| compound | space group | theory | 700–1350 nm absorption cross section per volume of a sphere in water in the small-particle limit [μm²/μm³] |
|---|---|---|---|
| tetragonal Ti2CuBi2Au2 | #123 | ML-r2SCAN+rVV10 | 4.41 |
| Sc2Ti2Ir | P4/mbm | ML-DFT (r2SCAN) | 4.88 |
| tetragonal HoCu4Si8 | #139 | ML-DFT (r2SCAN) | 3.29 |
| Mg3Ag2Co | P4/mmm | ML-DFT (r2SCAN) | 3.59 |